Machine-learning estimates, not calculations

MgB2 (10-11) (P6/mmm) grown on Ti2GaN (10-11) (P63/mmc) | surrogate r2SCAN+rVV10 | work of separation: 2.91 J m⁻²
Ta2Se3 (10-1) (P21/m) grown on Si (111) (Fd-3m) | surrogate r2SCAN+rVV10 (remark: this method failed a lab check: work of separation) | work of separation: 1.15 J m⁻²
CoPt (100) (P4/mmm) grown on Ge4As2Te7 (0001) (R-3m) | surrogate r2SCAN+rVV10 (remark: this method failed a lab check: work of separation) | work of separation: 1.81 J m⁻²
IrGe (011) (Pnma) grown on SrHg (100) (Pm-3m) | surrogate r2SCAN+rVV10 | work of separation: 2.3 J m⁻²